# Output of a DFT surrogate for real and hypothetical materials (not simulated directly)

Task: estimate the ML-DFT-HSE06 result for Cd-site Li in Cd$_{4}$TeSe$_{3}$ (Pmm2) (remark: further charges may be stable).
Answer: charge-state transition level (-1/0) referenced to the VBM 0.0 eV

Task: estimate the ML-r2SCAN with HSE06 band edges result for S-site N in CdCu$_{2}$SiSeS$_{3}$ (Cm) (remark: further charges may be stable).
Answer: charge-state transition level (-1/0) referenced to the VBM 0.7 eV

Task: estimate the ML-DFT-HSE06 result for Al-site vanadium in Al$_{4}$SbN$_{3}$ (P$\bar{4}$3m) (remark: further charges may be stable).
Answer: charge-state transition level (-1/0) referenced to the VBM 1.2 eV

Q: What does ML-r2SCAN with HSE06 band edges give for a vacant O site in Lu$_{2}$O$_{2}$S (lutetium oxysulfide) (P$\bar{3}$m1) (remark: further charges may be stable)?
A: The charge-state transition level (-1/0) referenced to the VBM is 4.1 eV.

Q: What does ML-DFT-HSE06 give for S on Al's site in AlAsS4 (P-42c) (remark: further charges may be stable)?
A: The charge-state transition level (-1/0) referenced to the VBM is 1.3 eV.

Task: estimate the ML-DFT-HSE06 result for S vacancy in Cs4Te3SeS2 (P1) (remark: further charges may be stable).
Answer: charge-state transition level (-1/0) referenced to the VBM 1.4 eV

Task: estimate the ML-DD-RSH-CAM result for Hf-site Sr in Hf$_{2}$ON$_{2}$ (I4/mmm) (remark: further charges may be stable).
Answer: charge-state transition level (-1/0) referenced to the VBM 1.1 eV

Q: What does ML-DFT-HSE06 give for Se-site H in SnCdAgLiSe$_{4}$ (Pc) (remark: further charges may be stable)?
A: The charge-state transition level (-1/0) referenced to the VBM is 1.2 eV.

Task: estimate the ML-r2SCAN with HSE06 band edges result for N-site C in YN (yttrium nitride) (Fm$\bar{3}$m) (remark: further charges may be stable).
Answer: charge-state transition level (-1/0) referenced to the VBM 0.7 eV

Task: estimate the ML-r2SCAN with HSE06 band edges result for a vacant Sn site in SnSrTeO$_{6}$ (P312) (remark: further charges may be stable).
Answer: charge-state transition level (-1/0) referenced to the VBM 2.6 eV

Q: What does ML-DFT-HSE06 give for C on O's site in CsBeB3O6 (Pna21) (remark: further charges may be stable)?
A: The charge-state transition level (-1/0) referenced to the VBM is 3.5 eV.

Q: What does ML-DFT-HSE06 give for K on Ta's site in K2EuTa5O15 (Pbam) (remark: further charges may be stable)?
A: The charge-state transition level (-1/0) referenced to the VBM is 0.9 eV.